Neural-network predictions for real and hypothetical materials (not first-principles results)

Calculations on CrNb3O9 (C2/c) with ML-r2SCAN shifted to the HSE06 gap yield a birefringence Δn at long wavelengths of 0.045.
With ML-r2SCAN shifted to the HSE06 gap, we obtain for Ba3Sm(BO3)3 (P-1) a birefringence Δn at long wavelengths of 0.028.